Properties predicted by machine learning for known or invented materials (not calculations):

Cu2Li2O6W(110) slab [C2/m], from the bulk band edges | ML-HSE06 | IP: 6.97 eV
amorphous Si67B33 oxynitride with 26% N | ML-r²SCAN with HSE06's shift (remark: a learned potential made the glass; this method failed a lab check) | predicted Tauc bandgap Eg: 5.59 eV